Surrogate-model predictions

1. Si2N2O (space group Cmc21), Zn migration by the interstitial mechanism, orthorhombic, charge +1: ML-predicted r2SCAN activation energy for migration 0.46 eV
2. rutile SnO2, interstitial Fe atoms, q = +2: surrogate HSE06 diffusion barrier 0.53 eV
3. AlAs, Al-site Ta with an adjacent Al vacancy with charge -1, zinc-blende: estimated r2SCAN kinetic barrier to long-range diffusion 2.01 eV
4. bixbyite Sc2O3, +6 state of interstitial W atoms: surrogate r2SCAN long-range migration barrier 2.5 eV
5. bulk 2H-WSe2, interstitial Ge carrying total charge -2: ML-HSE06 migration energy 1.28 eV
6. rutile TiO2, P_Ti–V_Ti pair, q = -3: ML-predicted r2SCAN energy barrier for diffusion (excluding formation) 1.93 eV
7. CaF2 (space group Fm-3m), Ta_int in the +2 charge state, fluorite-type: ML-estimated r2SCAN long-range migration barrier 2.23 eV
8. ZrO2, Ni interstitial in the +1 charge state, monoclinic: ML-predicted HSE06 activation energy for migration 2.36 eV
9. zinc-blende ZnTe, interstitially diffusing Pt [+2]: ML-estimated r2SCAN migration energy 0.74 eV
10. wurtzite BeO, Ga_int [+3]: estimated r2SCAN migration barrier 1.5 eV
11. ZrSiO4 (space group I41/amd), interstitial Ti diffusion, zircon-type, charge 0: ML-HSE06 rate-limiting migration barrier 0.7 eV
12. HfO2, diffusing B interstitials, q = -1, monoclinic: ML-predicted r2SCAN migration barrier 1.76 eV
13. MgO (space group Fm-3m), As migration by the vacancy mechanism, rock-salt, on Mg's site, paired with a vacancy of Mg, charge -1: ML-r2SCAN activation energy for migration 2.54 eV
14. BN (space group P63/mmc), +2 state of Cd interstitial, hexagonal: ML-predicted r2SCAN diffusion barrier 0.24 eV
15. InP (space group F-43m), interstitially diffusing Re, q = +2, zinc-blende: estimated HSE06 migration energy 1.32 eV
16. SiC, In_Si with a neighbouring V_Si with charge -2, 4H: ML-HSE06 rate-limiting migration barrier 3.66 eV